ML-r2SCAN+rVV10 gives Cd(0001) on Sn-ended Ti2SnC(0001) (211 MAX structure) (remark: this method failed a lab check) a work of separation of 1.20 J/m².
ML-r2SCAN+rVV10 gives AlSiYON glass (27.9 at.% Al, 10.6 at.% Si, 5.8 at.% Y, 23.4 at.% O and 32.3 at.% N) (remark: a learned potential made the glass) a Young's modulus of 180 GPa.
ML-DFT (r2SCAN) gives orthorhombic La6Mg4Ni3O16 (Pnma, #62) a mean linear thermal expansion at 300 K of 10.8 ppm/K.
ML-DFT (r2SCAN) predicts that orthorhombic V2MoIn6 (C222, #21) has a predicted band gap of 0.00 eV.
ML-DFT (r2SCAN) gives the a-ZrO2/largely disordered Hf3Ni interface, with 2 interfacial O atoms per nm² (remark: a learned potential made the glass) a unrelaxed work of separation of 4.55 J/m².
ML-DFT (PBEsol) predicts that tetragonal Nb4Te3(100) (I4/mmm, #139) has a surface energy of 0.48 J/m².
ML-r2SCAN+rVV10 gives Si–As–Te glass (5 at.% Si, 29 at.% As and 66 at.% Te) (remark: a learned potential made the glass) a formation energy of 0.10 eV/atom.
ML-r2SCAN+rVV10 predicts that trigonal CaPbGeBr6 (P-31c, #163) (300 K) has an isotopically pure lattice thermal conductivity of 0.61 W/(m K).
ML-DFT (r2SCAN) gives tetragonal WNi2Pt (P4/mmm, #123) a predicted band gap of 0.00 eV.
ML-DFT (r2SCAN) gives tetragonal CH3EuO7S (P41, #76) an electronic permittivity by r2SCAN of 3.24.
ML-r2SCAN with HSE06's shift predicts that amorphous Ga56P28Ni11K5 oxide (remark: a learned potential made the glass; this method failed a lab check) has a predicted Tauc gap of 4.64 eV.
ML-r2SCAN+rVV10 with HSE06 band edges predicts that a film of MgTiO3(01-12) on MgV2O6(001) has a valence offset (film less substrate) of 0.14 eV.
ML-DFT (r2SCAN) gives tetragonal V3S4(100) (P-4m2, #115) a work function of 4.94 eV.
ML-r2SCAN with HSE06's shift predicts that tellurium niobium titanium oxide glass (Nb/(Te+Nb+Ti) = 0.22, Ti/(Te+Nb+Ti) = 0.05) (remark: a learned potential made the glass; this method failed a lab check) has a predicted Tauc gap of 3.56 eV.
ML-DFT (r2SCAN) predicts that a dilute Se solute in Cr (Im-3m) has a heat of solution from its element of 1.61 eV.
ML-r2SCAN with hybrid band edges gives a-Si0.8Mg0.2O1.8 in contact with InP (remark: a learned potential made the glass; this method failed a lab check) an electron barrier of 4.08 eV.